Compound  Symmetry  System  Functional  Remark  Result
BL ZrTeO  -  -  ML-r²SCAN+rVV10  this method failed a lab check  work of separation W_sep 0.309 J m-2
glassy CH (atomic ratio C:H = 73:27, 3.125 g/cc)  -  -  ML-r²SCAN+rVV10  a learned potential made the glass  E-modulus 678 GPa
cubic NiAl(110) deposited on tetragonal CuGaS2(101)  -  -  ML-r²SCAN+rVV10  this method failed a lab check  W_sep 1.28 J m-2
glassy germanium indium oxynitride (Ge0.53In0.47O1.284N0.321)  -  -  an ML model of a learned potential  -  mass density 4.54 g/cc
MgHg4TeSe4  I-4m2  -  ML-DFT (PBEsol)  -  formation energy per atom -0.34 eV atom⁻¹
GaAl3CaGe5O17  P31m  -  ML-r²SCAN+rVV10  -  formation energy per atom -2.40 eV atom⁻¹
interface of AlAs with GaAs1−xPx (x = 0.625) (substrate: GaP0.75Sb0.25(001))  -  -  ML-HSE06 + SOC  this method failed a lab check  valence band step from GaAs0.375P0.625 to AlAs -0.32 eV
SrVO3/Ga2AsP(001)  -  -  ML-r²SCAN with HSE06 band edges  this method failed a lab check  electron Schottky barrier 1.15 eV
tetragonal FeGa3(001) deposited on polar orthorhombic ZrO2(100)  -  -  ML-r²SCAN+rVV10  this method failed a lab check  W_sep 1.18 J m-2
InZnMg2LiO5  P1  -  ML-DFT (r2SCAN)  -  bulk elastic modulus 128 GPa
CuAg2PSe4  P-1  -  ML-r²SCANh  without LO-TO splitting  top zone-centre optical mode 406 cm⁻¹
F-43m GaN(110) on P63/mmc WS2(0001)  -  -  ML-r²SCAN+rVV10  this method failed a lab check  W_sep 0.41 J m-2
ReK2S4  P2_1/m  (201)-oriented surface  ML-r²SCAN+D4  -  E_surf 0.20 J m-2
orthorhombic Mo3In2O12  -  In/Mo site exchange, charge: 0  ML-DFT (r2SCAN)  -  swap energy ΔE_swap for two nearby atoms 4.96 eV
Pd  -  scandium dissolved at low concentration  ML-DFT (r2SCAN)  -  solution energy relative to the elemental solute -3.69 eV
FeCs3S3  P2_1/c  (100)-oriented surface, from the bulk band edges  ML-DFT (r2SCAN)  -  IP 3.11 eV